Hint: La0.97Nd0.03Ho2NbO7 has an ML-estimated Poisson ratio of 0.27.
Hint: Mn1 Si2 has an ML-estimated Poisson ratio of 0.19.